# ML estimates for known or invented materials (not calculations)

| Compound | Space group | Method | 633 nm reflectance [%] |
|---|---|---|---|
| tetragonal Sc₉Pt₉W₄ intermetallic | I4/mmm, no. 139 | ML-r²SCAN | 56.6 |
| orthorhombic SmCoTh₂ intermetallic | Amm2, no. 38 | ML-r²SCAN | 64.2 |
| monoclinic Ca₂Pd₃Au₂ intermetallic | C2/m, no. 12 | ML-r²SCAN | 53.0 |
| orthorhombic La₃SnO₆ (lanthanum tin oxide) | Cmc2₁, no. 36 | ML-r²SCAN | 11.3 |
| Sr2CoAsC | P4/mmm | ML-r²SCAN | 40.3 |
| tetragonal Ir₂Al₃ intermetallic | I4/mmm, no. 139 | ML-r²SCAN | 41.0 |
| orthorhombic LaSi₅Ga₂ | Immm, no. 71 | ML-r²SCAN | 63.9 |
| tetragonal Sr₂CaPd₃Al₄ intermetallic | I4/m, no. 87 | ML-r2SCAN+rVV10 | 66.5 |
| orthorhombic Th₂ZnGa₃Cu₂Rh₄ | Cmcm, no. 63 | ML-r²SCAN | 54.6 |
| rhombohedral Zr₂TeS | R3m, no. 160 | ML-r²SCAN | 51.4 |
| HfPd2Zn | P63/mmc | ML-r²SCAN | 40.9 |
| orthorhombic Pt₅Co₂Sn intermetallic | Pbam, no. 55 | ML-r²SCAN | 63.8 |
| monoclinic Zr₆N₂O | C2/m, no. 12 | ML-r²SCAN | 50.0 |
| hexagonal Ta₅PdSb₃ (tantalum palladium antimonide) | P6₃/mcm, no. 193 | ML-r²SCAN | 55.5 |
| tetragonal LaAm₉Sb₃P₂S₅ | P4̄m2, no. 115 | ML-r2SCAN+rVV10 | 29.2 |
| orthorhombic ScCoCu intermetallic | Imma, no. 74 | ML-r²SCAN | 60.0 |
| tetragonal BaMg₂Cr₂SiO₅ | P4/mmm, no. 123 | ML-r2SCAN+rVV10 | 23.7 |
| rhombohedral Sr₃Ca₃ScSe₈ (strontium calcium scandium selenide) | R3m, no. 160 | ML-r2SCAN+rVV10 | 10.4 |
| CoGaAs | Fdd2 | ML-r²SCAN | 50.4 |
| monoclinic Sc₆AuSe₃S₂ | C2/m, no. 12 | ML-r²SCAN | 52.4 |
| HfTi2Pt | P4/mmm | ML-r²SCAN | 63.1 |
| monoclinic ThCoGa intermetallic | C2/m, no. 12 | ML-r²SCAN | 52.9 |
| tetragonal Al₄Pt₄Ga intermetallic | I4/mmm, no. 139 | ML-r²SCAN | 58.1 |
| tetragonal Sr₄Sc₂MnGa₁₂ intermetallic | I4̄2m, no. 121 | ML-r²SCAN | 56.2 |